Estimated by a model fitted to DFT

formula	symmetry	case	method	result
β-Ga2O3	C2/m	N on O's site next to interstitial Cl	surrogate hybrid DFT (HSE06)	binding energy (positive if they attract) (N_O(-1) + Cl_i(+1) → N_O–Cl_i(0)) 1.41 eV
α-quartz GeO₂	P3₁21	Mg–K defect pair (Mg_Ge–Kᵢ)	ML-hybrid DFT (HSE06)	binding energy (positive if they attract) (Mg_Ge(-1) + K_i(+1) → Mg_Ge–K_i(0)) 1.58 eV
sinoite (Si₂N₂O)	-	La–N defect pair (La_Si–N_O)	estimated hybrid DFT (HSE06)	binding energy (positive if they attract) (between neutral defects) 1.06 eV
bixbyite In₂O₃	Ia3̄	Ca–Cl defect pair (Ca_In–Cl_O)	ML-predicted hybrid DFT (HSE06)	binding energy (positive if they attract) (between neutral defects) 2.59 eV
α-quartz SiO₂	-	Nb–vacancy defect pair (Nb_Si–V_Si)	surrogate hybrid DFT (HSE06)	binding energy (positive if they attract) (Nb_Si(0) + v_Si(-3) → Nb_Si–v_Si(-3)) 3.96 eV
beta-Si3N4	P63/m	Al on Si's site next to Nb on Si's site	ML-hybrid DFT (HSE06)	binding energy (positive if they attract) (Fermi level at mid-gap) 0.68 eV
periclase (MgO)	-	K–K defect pair (Kᵢ–Kᵢ)	surrogate hybrid DFT (HSE06)	binding energy (positive if they attract) (between neutral defects) -0.23 eV
wurtzite GaN	-	As–Cu defect pair (As_N–Cuᵢ)	ML-estimated hybrid DFT (HSE06)	binding energy (positive if they attract) (Fermi level at the conduction band's bottom) 0.54 eV
rhombohedral perovskite LaAlO₃	-	Li–Re defect pair (Li_Al–Re_Al)	estimated hybrid DFT (HSE06)	binding energy (positive if they attract) (Li_Al(-2) + Re_Al(+3) → Li_Al–Re_Al(+1)) 1.12 eV
anatase TiO₂	I4₁/amd	Na–Fe defect pair (Na_Ti–Feᵢ)	ML-estimated hybrid DFT (HSE06)	binding energy (positive if they attract) (Na_Ti(-3) + Fe_i(+1) → Na_Ti–Fe_i(-2)) 0.57 eV
3C-SiC	-	Ag–Al defect pair (Ag_Si–Al_Si)	ML-hybrid DFT (HSE06)	binding energy (positive if they attract) (Ag_Si(+1) + Al_Si(0) → Ag_Si–Al_Si(+1)) 0.25 eV
zinc-blende InP	F-43m	N on P's site next to interstitial K	ML-hybrid DFT (HSE06)	binding energy (positive if they attract) (Fermi level at mid-gap) 0.05 eV
diamond (C)	-	P–Be defect pair (P_C–Beᵢ)	surrogate hybrid DFT (HSE06)	binding energy (positive if they attract) (P_C(0) + Be_i(0) + e⁻ → P_C–Be_i(-1)) 1.04 eV
monoclinic HfO₂	-	P–O defect pair (P_O–Oᵢ)	estimated hybrid DFT (HSE06)	binding energy (positive if they attract) (P_O(-1) + O_i(0) → P_O–O_i(-1)) 2.18 eV
zinc-blende CdTe	F-43m	Ga on Cd's site next to S on Te's site	ML-predicted hybrid DFT (HSE06)	binding energy (positive if they attract) (Fermi level at mid-gap) 0.01 eV
alpha-Al2O3	R-3c	C on O's site next to Fe on Al's site	ML-predicted hybrid DFT (HSE06)	binding energy (positive if they attract) (C_O(+6) + Fe_Al(0) → C_O–Fe_Al(+6)) 0.63 eV
m-ZrO₂	-	Al–Be defect pair (Al_Zr–Be_Zr)	ML-estimated hybrid DFT (HSE06)	binding energy (positive if they attract) (Al_Zr(-1) + Be_Zr(-2) → Al_Zr–Be_Zr(-3)) 0.02 eV
tetragonal SrTiO₃	I4/mcm	Ca–P defect pair (Ca_Ti–P_Ti)	ML-hybrid DFT (HSE06)	binding energy (positive if they attract) (Fermi level at the host's own trapped hole's level) 0.43 eV
InGaZnO4	P2/m	Ti on Ga's site next to Zn on Ga's site, an ordered alloy	ML-predicted hybrid DFT (HSE06)	binding energy (positive if they attract) (Fermi level at mid-gap) 0.5 eV
C-type Sc₂O₃	-	Li–vacancy defect pair (Li_Sc–V_O)	surrogate hybrid DFT (HSE06)	binding energy (positive if they attract) (Fermi level at mid-gap) 1.86 eV
2H-WS₂	P6₃/mmc	Cu–Fe defect pair (Cuᵢ–Feᵢ)	ML-predicted hybrid DFT (HSE06)	binding energy (positive if they attract) (Cu_i(+1) + Fe_i(0) → Cu_i–Fe_i(+1)) 0.5 eV
wurtzite AlN	P63mc	Mn on Al's site next to Sn on Al's site	ML-hybrid DFT (HSE06)	binding energy (positive if they attract) (Mn_Al(-1) + Sn_Al(+1) → Mn_Al–Sn_Al(0)) 0.61 eV
HfSiO4	I41/amd	Mg on Hf's site next to Ni on Si's site	ML-estimated hybrid DFT (HSE06)	binding energy (positive if they attract) (between neutral defects) 1.3 eV
c-Si	-	Pd–Co defect pair (Pd_Si–Coᵢ)	estimated hybrid DFT (HSE06)	binding energy (positive if they attract) (Pd_Si(-1) + Co_i(+1) → Pd_Si–Co_i(0)) 0.97 eV